ML-r2SCAN gives Rh4Zn (I4/m, #87) a root mean square (RMS) electron velocity on the Fermi surface of 2.51 ×10⁵ m/s.

ML-r2SCAN gives Pd6Mn2As (I4/mmm) a root mean square (RMS) electron velocity on the Fermi surface of 5.02 ×10⁵ m/s.